Surrogate-model predictions for real and hypothetical materials (not first-principles results)

[ML-r²SCAN] orthorhombic Ba₂MgAg₃Ge₃F₁₅ (Pnnm): mean phonon frequency = 216 cm-1
[ML-r2SCAN+rVV10] W(110) on top of Sr₂TiO₄(001) (K2NiF4 structure) (remark: this method failed a lab check): contact angle = 130 degrees
[ML-r²SCAN] triclinic Ta₂MoZn (P-1): unscreened plasma energy of free electrons = 3.7 eV
[ML-r²SCAN] cubic HfOSe (P2₁3): size of hydrostatic d = 0.2 pC/N